A fitted model's guesses for real and hypothetical materials (not calculations):

ML-DFT (r2SCAN) predicts that Rh and Mn on each other's sites in Mn2RhSn (space group Imm2) (charge: 0) has a formation energy of a pair of neighbouring anti-site defects of 0.43 eV.
ML-r2SCAN+rVV10 with HSE06 band edges gives ML BiOCl/TiN(100) (remark: this method failed a lab check) a φBn of -0.63 eV.